{"compound": "largely disordered ZnRu on an a-Al2O3 substrate, with 4.5 interfacial O atoms per nm²", "method": "ML-r2SCAN", "remark": "a learned potential made the glass", "unrelaxed Wad [J m-2]": 2.39}
{"compound": "Sr3Fe on amorphous Al2O3 with 4.5 O/nm² between them", "method": "ML-r2SCAN", "remark": "a learned potential made the glass", "unrelaxed Wad [J m-2]": 2.36}
{"compound": "Ca3Ti on an a-HfO2 substrate, with 2 interfacial O atoms per nm²", "method": "ML-r2SCAN", "remark": "a learned potential made the glass", "unrelaxed Wad [J m-2]": 3.28}
{"compound": "Hf3Mn on an a-Al2O3 substrate", "method": "ML-r2SCAN", "remark": "a learned potential made the glass", "unrelaxed Wad [J m-2]": 3.69}